Estimates, from a fitted model

Columns: ML-estimated volume per atom [Å³/atom]; ML-estimated enthalpy of formation ΔH_f [eV/atom]; ML-estimated bulk modulus [GPa]; ML-estimated thermal conductivity [W/(m K)]; ML-estimated Young's modulus [GPa]
La2C, 26.8 -0.29 50 9 65
VH10C2O2F4, 8.71 -1.2 17.9 1.4 24
Cr6Mn3N8O6, 10.88 -1.2 145 9 180
Tm2FeS4, 22.3 -1.8 77 2.1 80
B2C5Br4O2, 20.3 -0.47 9.2 2.7 14
La3Rb3Si4O14, 15.57 -3.3 65 1.7 80
KSrScGe2O7 (space group P21/c), 14.68 -2.7 77 2.0 100
SnAl4SrH10, 12.68 -0.15 28.9 2.9 49
SrH4C3ClN2, 12.71 -0.52 23.2 1.9 31
Zn2AlBO5, 10.18 -2.6 150 7.0 170
YbIBr, 34.9 -2.0 21.2 0.8 30
NiGeO3, 9.82 -1.7 203 10 250
B4H16S11N2, 14.01 -0.43 11.8 1.8 15
Ho2AlScO6 (space group Pnma), 11.38 -3.8 181 3.1 250
CuH3C5SeNCl, 13.37 0.03 16.6 1.9 22
Na2PtS2, 20.2 -1.0 43.5 1.9 44
In4TlCs3Se8, 33.6 -1.0 19.3 0.40 27
Ta2P, 15.58 -0.76 231 14 300
Ag2CdH4S2O10, 11.33 -1.2 43.8 1.1 38
TeH8Cl2N4Br2O2, 14.73 -0.38 12.9 0.9 16
Na2C3O7Br4H4, 16.06 -1.2 15.6 1.1 21
BaH2Cl2O5, 14.86 -0.9 25.5 1.2 26
Os3LuSi2, 15.28 -0.54 235 10 260
RbNbS2O7, 15.68 -2.0 23.6 1.6 43
ZnN2O6, 12.00 -0.63 27.1 2.0 30
TlH7Si5Se2, 17.59 -0.07 15.3 2.4 23
Cd11Ge6K6S26, 25.1 -0.9 29.0 1.0 38
H3Al2S4 (space group Fddd), 19.28 -0.75 15.4 3.8 26
Mn2As2Se5, 23.5 -0.46 32.1 3.1 43
FeI0.05Br1.95 (space group P-3m1), 26.1 -0.8 20.5 1.8 28
Y3SbTe7, 30.2 -1.1 45.9 2.8 64
Fe2.7Al0.3C, 10.10 -0.03 180 11 200